Surrogate-model predictions

[ML-estimated HSE06] bixbyite Sc2O3, C_Sc substitutional defect as a nearest neighbour of N at a site normally held by O (remark: shallow levels aren't counted): thermodynamic +5/+4 level above the valence band = 0.6 eV
[estimated HSE06] quartz-type GeO2, nearest-neighbor pair of Sn in place of one Ge atom and Hf substituting for Ge (remark: shallow levels aren't counted): location of ε(+1/0) above the valence band edge = 0.44 eV
[estimated HSE06] In0.5Ga0.5As, with In and Ga in alternate (001) planes (the real alloy is mostly random), I at an As site next to a K interstitial (remark: shallow levels aren't counted): energy of the +3/+1 transition above the valence band top = 0.48 eV
[surrogate HSE06] monoclinic ZrO2 (space group P21/c), W-on-Zr substitution as a nearest neighbour of an interstitial N atom (remark: shallow levels aren't counted): E(+3/+1) − E_VBM = 1.94 eV